Estimated by a model fitted to DFT

* 2H-MoS2 (P63/mmc), Ti_Mo substitution paired with a F_i interstitial: ML-predicted HSE06 binding energy (positive if they attract) (Ti_Mo(-2) + F_i(-1) → Ti_Mo–F_i(-3)) -0.66 eV
* zinc-blende ZnSe (F-43m), complex of Li on the Zn site and P on the Se site: ML-predicted HSE06 reaction energy gain for Li_Zn(-1) + P_Se(0) → Li_Zn–P_Se(-1) 0.26 eV
* hexagonal GaN, substitutional Ba on the Ga site directly beside P occupying one N site: ML-estimated HSE06 charge-neutral pair binding energy 0.2 eV
* β-Ga2O3, 1NN complex of Zr at a site normally held by Ga with the Ni_i defect: estimated HSE06 binding energy of the pair in charge state +2 -0.5 eV
* zinc-blende GaAs, F at an As site beside C in place of one As atom: surrogate HSE06 binding energy associated with C_As(-1) + F_As(0) → C_As–F_As(-1) 0.22 eV
* zinc-blende GaSb, single As atom replacing Ga with the C_Sb substitutional defect as its nearest neighbour: ML-predicted HSE06 reaction energy gain for As_Ga(0) + C_Sb(-1) → As_Ga–C_Sb(-1) 0.2 eV
* corundum (Al2O3), Ga-on-Al substitution paired with the Se_O substitutional defect at nearest-neighbour distance: ML-predicted HSE06 equilibrium binding energy at mid-gap 0.27 eV
* rutile GeO2, N on O's site next to interstitial Cu: ML-estimated HSE06 binding energy (attraction positive) for N_O(0) + Cu_i(+2) → N_O–Cu_i(+2) 0.43 eV
* monoclinic ZrO2 (P21/c), 1NN complex of Ba occupying one Zr site with substitutional Ca on the Zr site: surrogate HSE06 binding energy evaluated at the host's own trapped hole's level 1.28 eV
* ferroelectric orthorhombic HfO2, one O atom in an interstitial position with the Y_Hf substitutional defect as its nearest neighbour: ML-predicted HSE06 binding energy (positive if they attract) (Y_Hf(-1) + O_i(0) → Y_Hf–O_i(-1)) 0.3 eV
* zinc-blende CdTe, Ta on Cd's site next to Zr on Cd's site: ML-HSE06 energy lowering upon pairing, Ta_Cd(+1) + Zr_Cd(+2) → Ta_Cd–Zr_Cd(+3) -0.44 eV
* crystalline InGaZnO4, with Ga and Zn ordered in rows, As-on-In substitution next to a single O interstitial: ML-predicted HSE06 neutral binding energy 1.58 eV
* wurtzite AlN, Cr_i interstitial beside lanthanum replacing an aluminum atom: estimated HSE06 binding energy (positive if they attract) (La_Al(0) + Cr_i(0) → La_Al–Cr_i(0)) 0.48 eV
* diamond-cubic Ge (Fd-3m), Pd on Ge's site next to interstitial vanadium (V, which isn't a vacancy): ML-estimated HSE06 hybrid DFT E_bind (energy cost of separating the pair) for Fermi level at the valence band maximum 0.79 eV
* 4H-SiC (P63mc), Co_Si-Mg_C complex: surrogate HSE06 energy lowering upon pairing, Co_Si(-1) + Mg_C(-1) → Co_Si–Mg_C(-2) 1.15 eV
* B1 MgO, Cl at an O site paired with Y substituting for Mg: ML-predicted HSE06 binding energy (Fermi level at mid-gap) -0.55 eV
* bixbyite In2O3 (Ia-3), Al_In-La_In complex: surrogate HSE06 binding energy with the Fermi level at mid-gap 0.16 eV
* alpha-quartz SiO2 (P3221), Zn on Si's site next to interstitial F: ML-HSE06 defect-pair binding energy for Zn_Si(0) + F_i(0) → Zn_Si–F_i(0) 1.4 eV
* wurtzite ZnO, C_Zn-S_O complex: ML-HSE06 binding energy (positive if they attract) (between neutral defects) 1.13 eV
* cubic BN, As on N's site next to Mg on B's site: ML-HSE06 binding energy (positive if they attract) (As_N(+2) + Mg_B(0) → As_N–Mg_B(+2)) 2.74 eV
* rutile SnO2, P substituting for O in the first coordination shell of Se at a site normally held by O: ML-estimated HSE06 binding energy of the -1 complex 0.31 eV
* diamond cubic Si (Fd-3m), Ni_i defect and the Cl_i defect on neighbouring sites: ML-HSE06 neutral complex dissociation energy 0.32 eV
* zinc-blende SiGe, first-neighbour pair formed by P occupying one Si site and H on the Ge sublattice, an ordered alloy: surrogate HSE06 binding energy of the -1 complex 0.78 eV
* diamond, complex of B substituting for C and Ga on the C site: ML-predicted HSE06 binding energy with the Fermi level at mid-gap -1.44 eV